Estimated by a model fitted to DFT

ML-HSE06 predicts that a defect pair of titanium replacing hafnium and tungsten replacing hafnium in monoclinic hafnium oxide (P21/c) has a binding energy ((Ti_Hf–W_Hf)[3-] formed from Ti_Hf[2-] + W_Hf[-], isolated defects minus complex) of -0.37 eV.
ML-predicted HSE06 predicts that a defect pair of an interstitial copper atom and a nitrogen self-interstitial in wurtzite gallium nitride (P63mc) has a binding energy ((Cu_i–N_i)[+] formed from Cu_i[+] + N_i[0], isolated defects minus complex) of 0.84 eV.
surrogate HSE06 predicts that Cl on O's site next to Sc on O's site in cubic Sc2O3 (Ia-3) has a binding energy ((Cl_O–Sc_O)[4+] formed from Cl_O[+] + Sc_O[3+], isolated defects minus complex) of -0.04 eV.
ML-predicted HSE06 predicts that a defect pair of lithium replacing aluminum and lithium replacing aluminum in α-alumina (R-3c) has a binding energy ((Li_Al–Li_Al)[+] formed from Li_Al[0] + Li_Al[+], isolated defects minus complex) of 1.21 eV.